ML estimates for known or invented materials (not calculations):

Pr2Ni12Ge7 (P-6, #174) by ML-r2SCAN => D(EF) 0.536 per eV per atom
La4Co3Ni (Imm2, #44) by ML-r2SCAN => D(EF) 0.63 per eV per atom